# Approximate values from a learned model

| compound | theory | remark | elastic modulus [GPa] |
|---|---|---|---|
| amorphous Zn-In-Sn-O (cation ratio Zn:In:Sn = 45:43:12) | ML-r2SCAN+rVV10 | a learned potential made the glass | 106 |
| amorphous Ti–Si–C–H (76 at.% Ti, 11 at.% Si, 9 at.% C and 4 at.% H, 2.463 g/cm3) | ML-r2SCAN+rVV10 | a learned potential made the glass | 143 |
| amorphous Hf61Ti25Lu14 oxide | ML-r2SCAN+rVV10 | a learned potential made the glass | 139 |
| amorphous Fe–Si–B (38 at.% Fe, 21 at.% Si and 41 at.% B) | ML-r²SCAN | a learned potential made the glass; the modulus is about 15% above a fully relaxed glass's | 208 |